Machine-learning estimates, not calculations

Crystal & Space group & Case & Method & Remark & Result \\
\hline
4H-SiC & - & C-on-Si substitution adjacent to a single F atom replacing Si & ML-estimated HSE06 & shallow levels aren't counted & transition level above valence band (+2/+1) 0.84 eV \\
monoclinic HfO2 & - & Mg_Hf-Se_O complex & ML-estimated HSE06 & shallow levels aren't counted & +6/+4 level, VBM-referenced 0.49 eV \\
wurtzite AlN & - & nearest-neighbour configuration of one Si atom in place of a host Al atom and In on the Al sublattice & ML-estimated HSE06 & - & binding energy (positive if they attract) (Fermi level at mid-gap) 0.07 eV \\
InGaZnO4 & P2/m & nitrogen atom occupying an oxygen site beside beryllium in place of one zinc atom, an ordered alloy & ML-HSE06 & - & energy lowering upon pairing, Be_Zn(0) + N_O(+2) → Be_Zn–N_O(+2) 0.75 eV \\
silicon & - & nearest-neighbor pair of a Li_i interstitial and selenium substituting for silicon & ML-HSE06 & - & binding energy with pair and constituents neutral 0.54 eV \\
cuprite Cu2O & - & Zr on interstitial sites carrying total charge +2 & ML-r2SCAN & - & diffusion barrier 0.65 eV \\
baddeleyite (ZrO2) & - & Be in place of one Zr atom paired with a H interstitial & ML-estimated HSE06 & shallow levels aren't counted & energy of the +1/-1 transition below the conduction band bottom 4.02 eV \\
α-quartz SiO2 & - & 1NN complex of substitutional Ga on the Si site with Cu substituting for Si & surrogate HSE06 & - & binding energy (positive if they attract) (Cu_Si(-3) + Ga_Si(-1) → Cu_Si–Ga_Si(-4)) -2.14 eV \\
wurtzite GaN & - & substitutional Hf on the Ga site immediately neighbouring interstitial Mn & ML-HSE06 & shallow levels aren't counted & thermodynamic +3/+2 level above the valence band 1.03 eV \\
Ge & Fd-3m & Cl atom at an interstitial site carrying total charge -1, diamond-cubic & surrogate HSE06 & - & migration barrier 1.22 eV \\
beta-Si3N4 & P63/m & first-neighbour pair formed by Na at an interstitial site and the P_Si substitutional defect & ML-estimated HSE06 & - & reaction energy gain for P_Si(-1) + Na_i(+1) → P_Si–Na_i(0) 1.56 eV \\
2H-WS2 & P63/mmc & nearest-neighbour configuration of a single Y atom replacing W and one As atom in place of a host W atom & ML-HSE06 & shallow levels aren't counted & transition level above valence band (-2/-3) 1.3 eV \\